Estimated by a model fitted to DFT

4H-carborundum, defect pair of a nitrogen interstitial and copper at the silicon position ($\mathrm{N_{i}}$–$\mathrm{Cu_{Si}}$)
functional: estimated HSE
remark: shallow levels aren't counted
transition level above valence band (-1/-2): 2.01 eV

monoclinic hafnium dioxide [No. 14], defect pair of a sodium interstitial and silicon at the hafnium position ($\mathrm{Na_{i}}$–$\mathrm{Si_{Hf}}$)
functional: estimated HSE
binding energy (positive if they attract) (Si_Hf(-1) + Na_i(+1) → Si_Hf–Na_i(0)): 1.07 eV

diamond cubic elemental silicon [No. 227], defect pair of a silicon interstitial and a substitutional nitrogen dopant ($\mathrm{Si_{i}}$–$\mathrm{N_{Si}}$)
functional: ML-predicted HSE
remark: shallow levels aren't counted
transition level above valence band (+1/-1): 0.66 eV

hexagonal gallium mononitride, defect pair of niobium at the gallium position and calcium at the gallium position ($\mathrm{Nb_{Ga}}$–$\mathrm{Ca_{Ga}}$)
functional: ML-predicted HSE
binding energy (positive if they attract) (Fermi level at the conduction band's bottom): 0.22 eV